Estimates for ideal, clean interfaces

Fm-3m Ag(110) on C2/c Nb2O5(001)
functional: ML-predicted r²SCAN+rVV10
remark: this method failed a lab check: work of separation
ideal work of separation: 0.58 J m-2